Estimates for ideal, clean interfaces

At the ML-r²SCAN+rVV10 level, Cmcm Pd3Te2(010) on Fm-3m Rh2P(110) shows a W_sep of 2.28 J/m2.

At the ML-r²SCAN+rVV10 level, Pnma PtGe(001)/Fm-3m NdS(100) shows a W_sep of 1.58 J/m2.